Machine-learning estimates, not calculations

compound	case	functional	association energy (energy cost of separating the pair) for neutral pair from neutral constituents [eV]
ferroelectric orthorhombic HfO2	beryllium–sodium defect pair (Be_i–Na_i)	ML-predicted HSE06 hybrid DFT	0.58